Compound & Functional & Remark & Unrelaxed W$_{ad}$ [J/m^2] \\
\hline
a-HfO$_2$–Pd$_3$Re interface & ML-r2SCAN meta-GGA & a learned potential made the glass & 1.2 \\
a-ZrO$_2$–crystalline RuW interface, interfacial oxygen 4.5 nm⁻² & ML-r2SCAN meta-GGA & a learned potential made the glass & 3.0 \\
a-Al$_2$O$_3$–crystalline Zr$_3$TiC$_4$ interface & ML-r2SCAN meta-GGA & a learned potential made the glass & 1.9 \\
crystalline Zr3HfN4 on amorphous Al2O3 with 7 O/nm² between them & ML-r2SCAN meta-GGA & a learned potential made the glass & 4.1 \\
CuSi on amorphous Al2O3 & ML-r2SCAN meta-GGA & a learned potential made the glass & 1.2 \\
a-Al$_2$O$_3$–TaTi interface, interfacial oxygen 7 nm⁻² & ML-r2SCAN meta-GGA & a learned potential made the glass & 2.2 \\
a-HfSiO$_4$–crystalline Zr$_3$Mg interface & ML-r2SCAN meta-GGA & a learned potential made the glass & 2.7 \\
a-ZrO$_2$–Ga$_3$Be interface & ML-r2SCAN meta-GGA & a learned potential made the glass & 1.5 \\